Q: What does ML-r²SCAN+rVV10 give for La4AgIr (space group No. 69)?
A: The bare plasma frequency ωpl is 2.7 eV.

Task: estimate the ML-r²SCAN result for Ba2MgNiIn6 (space group No. 166).
Answer: bare plasma frequency ωpl 3.0 eV

Task: estimate the ML-r²SCAN result for TiMn16Fe12Rh3 (space group No. 51).
Answer: bare plasma frequency ωpl 2.4 eV

Task: estimate the ML-r²SCAN+rVV10 result for Nd2BiO2 (space group No. 164).
Answer: bare plasma frequency ωpl 4.1 eV

Q: What does ML-r²SCAN give for Ta2CrP (space group P4/mmm)?
A: The bare plasma frequency ωpl is 4.2 eV.

Task: estimate the ML-r²SCAN result for TiV2Pt9 (space group No. 123).
Answer: bare plasma frequency ωpl 3.4 eV

Task: estimate the ML-r²SCAN+rVV10, from the Fermi surface result for Ba3Pd2 (space group No. 139).
Answer: average Drude plasma frequency 2.9 eV

Task: estimate the ML-r²SCAN result for Hf9AlSn2 (space group No. 123).
Answer: bare plasma frequency ωpl 3.1 eV

Task: estimate the ML-r²SCAN result for V2RhC (space group No. 166).
Answer: bare plasma frequency ωpl 4.9 eV

Task: estimate the ML-r²SCAN result for Rb2Hf9U3N17 (space group R-3m).
Answer: bare plasma frequency ωpl 1.2 eV

Q: What does ML-r²SCAN give for Mn4P2CV (space group No. 164)?
A: The bare plasma frequency ωpl is 2.4 eV.

Task: estimate the ML-r²SCAN result for Ti9Co12Cu6Si2Au3 (space group No. 25).
Answer: bare plasma frequency ωpl 2.3 eV

Task: estimate the ML-r²SCAN result for BaNb2F11 (space group Ibam).
Answer: bare plasma frequency ωpl 0.3 eV

Q: What does ML-r²SCAN give for MgRh4Ir3 (space group No. 69)?
A: The bare plasma frequency ωpl is 5.1 eV.

Task: estimate the ML-r²SCAN+U result for Ca2CrRhO6 (space group No. 14).
Answer: bare plasma frequency ωpl 1.4 eV

Q: What does ML-r²SCAN give for TaFe2Ni (space group No. 123)?
A: The bare plasma frequency ωpl is 4.3 eV.